tetragonal Ga13Sr2Mn5 (#139), (105)-oriented surface by ML-r2SCAN → γ_surf 0.9 J m-2
single-layer WSSe (Se side down)/Zr(0001) by ML-r2SCAN+rVV10 with HSE06 band edges (remark: this method failed a lab check) → electron Schottky barrier 0.7 eV